Estimates, from a fitted model

# ML-estimated enthalpy of formation [eV atom⁻¹]
CuH6SeO7 = -0.96
SAu = -0.04
MgHgO₂ = -1.74
NaYbEuF₆ = -4.00
GdSm₃S₆ (P2₁/m) = -2.34
S2I3 = 0.01
FeIn(CO₃)₂ = -1.60
KSe = -1.10
Ca2NBr (P63/mmc) = -1.64
F₆Na₃Pr = -3.54
Cs₂KLuBr₆ = -2.18
Ba₁₃Tm₂ = -0.01
NiH₄I₂O₂ = -0.79
Ba₃Mn₂F₁₀ = -3.70
NbAg₃ = 0.17
AlSi3 = 0.02